Machine-learning estimates, not calculations

ML-predicted HSE06 gives a Be–Mn defect pair (Be_Mo–Mnᵢ) in 2H-MoS₂ (remark: shallow levels aren't counted) a (0/+1) thermodynamic transition level above the valence band edge of 0.09 eV.

surrogate HSE06 gives Taᵢ migration in θ-Al₂O₃ (charge state +2) a migration barrier of 1.52 eV.

estimated HSE06 predicts that an I–Fe defect pair (I_Si–Feᵢ) in diamond cubic Si (remark: shallow levels aren't counted) has a (0/+1) thermodynamic transition level below the conduction band edge of 0.25 eV.

estimated HSE06 predicts that a Ti–Y defect pair (Ti_Zr–Y_Hf) in HfZrO₄ [No. 7] (ordered alloy structure) has an Eb (neutral defects, positive means attraction) of 0.26 eV.

surrogate HSE06 predicts that a C–N defect pair (C_La–N_O) in hexagonal La₂O₃ [No. 164] has an Eb ((C_La-N_O)′′′′ from C_La′′′ + N_O′, positive means attraction) of 0.46 eV.

ML-estimated HSE06 gives a Zn–vacancy defect pair (Zn_Mg–V_Mg) in periclase (MgO) an Eb (p-type limit, EF = Ev, positive means attraction) of 0.27 eV.

estimated HSE06 gives a Si–Te defect pair (Si_Be–Te_O) in wurtzite BeO [No. 186] (remark: shallow levels aren't counted) a (0/+2) thermodynamic transition level above the valence band edge of 5.94 eV.

ML-HSE06 predicts that a Ga–Li defect pair (Ga_Si–Li_Si) in alpha-quartz SiO₂ [No. 154] has an Eb (neutral defects, positive means attraction) of 2.25 eV.

ML-estimated HSE06 gives C on N's site next to Sn on B's site in BN [F-43m] an Eb (p-type limit, EF = Ev, positive means attraction) of 0.52 eV.

ML-predicted HSE06 gives an Y–Li defect pair (Y_Hf–Liᵢ) in monoclinic HfO₂ (remark: shallow levels aren't counted) a (0/+1) thermodynamic transition level above the valence band edge of 0.28 eV.

estimated HSE06 gives C on Si's site next to interstitial Cr in zinc-blende SiGe [F-43m] (an ordered alloy) (remark: shallow levels aren't counted) a (0/+1) thermodynamic transition level above the valence band edge of 0.69 eV.

ML-HSE06 predicts that a vacancy–Ni defect pair (V_C–Niᵢ) in diamond (C) has an Eb (neutral defects, positive means attraction) of 6.53 eV.